Estimates for ideal, clean interfaces

NbRu (110) on a MgCu₂ (100) substrate
functional: ML-r2SCAN+rVV10
work of separation: 3.4 J/m²

CoAl (110)/FeSi-type CoSi (001) interface
functional: ML-r2SCAN+rVV10
remark: this method has passed no lab check, and failed one on pairs that react
work of separation: 3.6 J/m²